Properties predicted by machine learning for known or invented materials (not first-principles results).

Compound, Space group, Method, Electronic contribution to the dielectric constant
tetragonal AgLuTe2, I-42d, ML-DFT-HSE06, 6.4